ML-DFT-r2SCAN gives PuY3Rb3O8 (R-3m) a bulk modulus K of 80 GPa.

ML-DFT-r2SCAN predicts that Cd2Ra2Se3O (P1) has a bulk modulus K of 38.6 GPa.

ML-r²SCAN+rVV10 gives ZrCaN2 (F-43m) a bulk modulus K of 150 GPa.

ML-r²SCAN+rVV10 gives Li2Sn4B9N9Te8 (P3m1) a bulk modulus K of 57 GPa.

ML-DFT-r2SCAN gives Ni2Zr3Ge4 (C2/m) a bulk modulus K of 147 GPa.

ML-r²SCAN+rVV10 gives Ag5Mo (Cmmm) a bulk modulus K of 125 GPa.

ML-DFT-r2SCAN gives La5Sr4Ca3 (P-1) a bulk modulus K of 17.1 GPa.

ML-DFT-PBEsol gives AlMn4Nb (F-43m) a bulk modulus K of 242 GPa.

ML-DFT-r2SCAN gives Ag7La2 (R-3m) a bulk modulus K of 76 GPa.

ML-DFT-r2SCAN predicts that Ni4CuCdSc2O9 (R3) has a bulk modulus K of 181 GPa.

ML-DFT-r2SCAN predicts that TiZnSr2S5 (Cmc21) has a bulk modulus K of 49.6 GPa.

ML-DFT-r2SCAN gives Fe8InAl3Ho4 (Pbcn) a bulk modulus K of 95 GPa.